Properties predicted by machine learning for materials that may not exist (not simulated directly):

ML-r2SCAN+rVV10 run on Bi(0001)/fluorite-structured CaF2(110) interface (remark: this method failed a lab check) finished: interfacial work of separation = 0.24 J/m²